# Surrogate-model predictions (not simulated directly)

Within ML-DFT-HSE06, AgF8Fe2Ge [No. 2] is found to have a reflectivity below the band gap of 0.0638.

Within ML-r²SCAN+rVV10, Zn4MnS5 (zinc manganese sulfide) [No. 156] is found to have a predicted hydrostatic deformation potential of the lowest direct gap (dE/d ln V) of 0.03 eV.

Within ML-DFT-r2SCAN, intermetallic Sr2Ag2Mg [No. 15] is found to have a real dielectric function ε1(633 nm) of -12.8.

hexagonal CuAlO2(10-10) covered by Ba3In2O6(001) was studied in ML-r²SCAN+rVV10, where its interface dipole potential equals -1.73 eV.

Cs2TlCuF6 (cesium thallium copper fluoride) [No. 72] was studied in ML-DFT-r2SCAN, where its cohesive energy per atom equals 3.59 eV atom⁻¹.

Li2Zn2Pb7(P4O13)2(P2O7)2 [P-1] was studied in ML-DFT-HSE06, where its predicted minimum direct energy gap equals 5.53 eV.

Within ML-DFT-r2SCAN, CaGe4O9 [No. 150] is found to have a largest longitudinal open-circuit electric field per unit uniaxial stress of 8 mV m/N.

Within ML-r²SCAN shifted to the HSE06 gap, BrClF8K2 [No. 71] is found to have a photovoltaic efficiency limit of a 0.5 μm film from direct optical transitions of 0.0 %.

intermetallic Sr2Mg5Ag5 [No. 47] was studied in ML-DFT-r2SCAN, where its width of the energy range where the principal components of Re ε differ in sign equals 0.000 eV.

Within ML-r²SCAN+U, FeCuPt3O8 (iron copper platinum oxide) [No. 166] is found to have a phonon free energy at 298 K of 45 meV atom⁻¹.

AlCu3Nb4Ni4Rh4 [No. 63] was studied in ML-DFT-r2SCAN, where its reflectance (λ = 450 nm) equals 59.6 %.

Within ML-DFT-r2SCAN, Gd3AlC [Pm-3m] is found to have a total solar absorptance of an opaque surface of 52.9 %.

intermetallic Ba2SrGa2 [No. 164] was studied in ML-DFT-r2SCAN, where its optical absorption per unit volume of a small spherical particle in water between 400 and 700 nm equals 26.3 μm²/μm³.

Co2NiCu6 [P-3m1] was studied in ML-DFT-r2SCAN, where its ε2 at 3 eV excluding the intraband (Drude) term equals 9.7.

Within ML-DFT-r2SCAN, SrGd2Sc2O7 [P42/mnm] is found to have a predicted minimum direct energy gap of 4.23 eV.

Within ML-DFT-r2SCAN, Sn2MoSbO6 [C2/m] (at 300 K) is found to have a κ-weighted median phonon speed of 2.24 km s⁻¹.